Values estimated by a neural network for materials that may not exist (not calculations).

We ran ML-r2SCAN+rVV10 on CsAsSeS$_{2}$ (Immm) (at 300 kelvin) and found that its isotopically pure lattice thermal conductivity is 0.55 W/(m K).